A fitted model's guesses for possibly hypothetical materials (not first-principles results)

C12H12N4O2S (P-1) by ML-r2SCAN+U → pressure coefficient of the band gap dE_g/dP -93 meV/GPa
SrSc2TiS6 (strontium scandium titanium sulfide) (P-31m) by ML-r2SCAN+rVV10 → pressure coefficient of the band gap dE_g/dP -26 meV/GPa
AgPtCrF6 (silver platinum chromium fluoride) (C2/c) by ML-r2SCAN+U → pressure coefficient of the band gap dE_g/dP -33 meV/GPa
intermetallic NaBaBi (P-62m) by ML-r2SCAN+rVV10 → pressure coefficient of the band gap dE_g/dP 83 meV/GPa
K3Mo2Cl9 (P63/mmc) by ML-r2SCAN+U+rVV10 → pressure coefficient of the band gap dE_g/dP -78 meV/GPa
GaHP2O7 (P21/c) by ML-r2SCAN+U → pressure coefficient of the band gap dE_g/dP 80 meV/GPa
BiScMoO6 (bismuth scandium molybdenum oxide) (P-31c) by ML-DFT (r2SCAN) → pressure coefficient of the band gap dE_g/dP -44 meV/GPa